Ba2Sc2NiTe2S12 [R-3], (10-14) surface by ML-r2SCAN+U => predicted E$_{gap}$ at the surface 0.87 eV
(100) triclinic O$_2$PS$_2$Sc surface [#2] by ML-r2SCAN+rVV10 => predicted E$_{gap}$ at the surface 2.66 eV
(101) tetragonal lithium magnesium aluminum selenide LiMg$_2$AlSe$_4$ surface [#121] by ML-r2SCAN+rVV10 => predicted E$_{gap}$ at the surface 2.71 eV
(01-15) rhombohedral strontium calcium oxide Sr$_3$Ca$_2$O$_8$ surface [#166] by ML-r2SCAN+U => predicted E$_{gap}$ at the surface 2.66 eV
SrMg9O10 [C2/m], (11-1) surface by ML-r2SCAN meta-GGA => predicted E$_{gap}$ at the surface 3.42 eV
(010) orthorhombic Mn$_2$O$_4$Si surface [#70] by ML-r2SCAN+U => predicted E$_{gap}$ at the surface 2.31 eV
(110) orthorhombic GeMgN$_2$ surface [#33] by ML-r2SCAN meta-GGA => predicted E$_{gap}$ at the surface 1.21 eV
(20-21) hexagonal magnesium aluminum carbide MgAl$_2$C$_2$ surface [#186] by ML-r2SCAN meta-GGA => predicted E$_{gap}$ at the surface 1.42 eV
CeNpS4 [P4/mmm], (110) surface by ML-r2SCAN+rVV10 => predicted E$_{gap}$ at the surface 0.26 eV
Nb2Cu(SO4)2(TeO3)2 [P-1], (010) surface by ML-r2SCAN meta-GGA => predicted E$_{gap}$ at the surface 1.23 eV
(001) monoclinic molybdenum magnesium phosphide MoMg$_2$P$_{12}$ surface [#15] by ML-r2SCAN meta-GGA => predicted E$_{gap}$ at the surface 0.32 eV
(20-1) monoclinic SbSe$_2$ surface [#12] by ML-r2SCAN+rVV10 => predicted E$_{gap}$ at the surface 0.85 eV
(001) monoclinic F$_9$O$_3$ScSr$_2$Te surface [#11] by ML-r2SCAN meta-GGA => predicted E$_{gap}$ at the surface 3.99 eV
(0001) trigonal InS$_3$Si surface [#162] by ML-r2SCAN+rVV10 => predicted E$_{gap}$ at the surface 1.67 eV
(010) monoclinic barium lanthanum molybdenum oxide BaLa$_2$MoO$_6$ surface [#14] by ML-r2SCAN+U => predicted E$_{gap}$ at the surface 1.51 eV
GeSn7O16 [Immm], (100) surface by ML-r2SCAN meta-GGA => predicted E$_{gap}$ at the surface 1.16 eV